ML estimates for real and hypothetical materials (not simulated directly):

Calculations on Ca3Ta2O8 (space group #166) with ML-r2SCAN yield a distance to the next conduction band of 0.7 eV.

Calculations on PtCuAu3Sn2 (space group P63/mmc) with ML-r2SCAN yield a states at Fermi level with spin-orbit coupling of 0.34 per eV per atom.

With ML-r2SCAN, we obtain for YMnCuGe2 (space group I-4m2) a universal anisotropy index of 0.13.

Calculations on Th4Sb5TeSe4 (space group #140) with ML-r2SCAN+rVV10 yield an interband ε2 (1 eV) of 7.